Na3Y2MoO6 [P3m1] by ML-r²SCAN+U -> conduction-band effective mass 1.0 m_e
Ca3Mg2Cd3Br16 [P2] by ML-r²SCAN+rVV10 -> conduction-band effective mass 0.4 m_e
CaNdGa₃O₇ [P2₁, #4] by ML-DFT-r2SCAN -> conduction-band effective mass 0.4 m_e
MgSc2S4 [I-4] by ML-r²SCAN+rVV10 -> conduction-band effective mass 0.9 m_e
BaSrCa2F8 [I4/mmm] by ML-DFT-r2SCAN -> conduction-band effective mass 0.6 m_e
Sr2LaScO5 [P212121] by ML-DFT-r2SCAN -> conduction-band effective mass 1.7 m_e
Tl₂MnBrCl₃ [Immm, #71] by ML-r²SCAN+U+rVV10 -> conduction-band effective mass 0.5 m_e
HgPuH₂Cl₈ [P-1, #2] by ML-r²SCAN+rVV10 -> conduction-band effective mass 28 m_e
RbLiNpSe₃ [Cmcm, #63] by ML-r²SCAN+rVV10 -> conduction-band effective mass 6 m_e
ScMn2O4 [Fdd2] by ML-r²SCAN+U -> conduction-band effective mass 1.8 m_e
ScIn₇O₁₂ [R-3, #148] by ML-DFT-r2SCAN -> conduction-band effective mass 0.25 m_e
Ba₃Al₂O₆ [I4/mmm, #139] by ML-r²SCAN, without spin-orbit coupling, over all directions -> conduction-band effective mass 0.6 m_e